Estimated by a model fitted to DFT

Compound & Space group & Case & Theory & Migration barrier [eV] \\
\hline
ZnTe & F-43m & N migration by the interstitial mechanism, zinc-blende, charge +1 & ML-DFT-r2SCAN & 0.78 \\
4H-silicon carbide & P6$_3$mc & W$_{i}$ migration, q=+2 & estimated DFT-r2SCAN & 2.7 \\